Estimates, from a fitted model

# ML-estimated band gap [electron-volts]; ML-estimated formation enthalpy [eV atom⁻¹]; ML-estimated static dielectric constant; ML-estimated electronic permittivity; ML-estimated heat conductivity [W/(m K)]
BaTb2S4 | 2.77 -2.43 13.9 5.6 1.5
Na3Ta2AsS11 (Cc) | 2.19 -0.86 9.6 5.0 1.1
barium niobium vanadium oxide (BaNb2V2O11) | 2.09 -2.80 26.5 4.43 2.2
CdHBr | 3.79 -0.50 11.0 4.09 1.2
rubidium indium phosphide (Rb3InP2) | 1.25 -0.50 10.3 5.6 1.1
chromium vanadium selenide (Cr0.5V1.5Se3) | 0.34 -0.87 17.5 14.3 2.1
Cr2S2.9Se0.1 | 0.91 -0.90 16.4 11.7 3.3
Na2CdSiO4 | 4.27 -2.34 7.6 2.69 3.2
hafnium gallium silver selenide (Hf2GaAgSe6) | 1.34 -1.07 16.6 8.1 0.74
Cu2GeO1.7S1.3 | 1.92 -0.84 10.9 6.3 1.4
sodium niobium selenide (Na3Nb2Se11) | 1.55 -0.76 11.3 6.6 1.0
chromium yttrium bromide (Cr0.8Y0.2Br3) (R-3) | 1.91 -1.22 5.6 4.22 0.9
strontium barium niobium nitride (Sr0.5Ba1.5NbN3) | 2.27 -1.20 20.0 5.9 1.9
Na2SiMoS6 | 2.05 -0.92 9.4 4.96 1.3
Li0.81Zn0.19Ge1.9Ga0.1N3 | 3.61 -0.49 9.4 4.58 15
HRhO1.6S0.4 | 1.78 -0.89 11.5 7.3 6.6
lithium gallium phosphide (Li3GaP2) | 2.23 -0.74 12.4 7.4 6.1
Tl0.9Na0.1BiSeS | 0.42 -0.40 124 15.8 0.53
AsSe3 (P21/m) | 1.75 -0.09 11.7 8.5 1.4
Pr2O2(SO4) | 5.95 -3.01 13.6 3.49 2.8
VSbS3.6Se0.4 | 1.04 -0.58 42.1 11.0 1.0
rubidium cadmium tin sulfide (Rb2Cd3Sn2S8) | 2.56 -0.86 9.3 4.58 0.9
Ba3Er2Cu2S2O5 (I4/mmm) | 2.99 -2.72 17.4 4.99 1.7
Cd2IrSe3F2 | 1.61 -1.03 14.2 6.8 1.4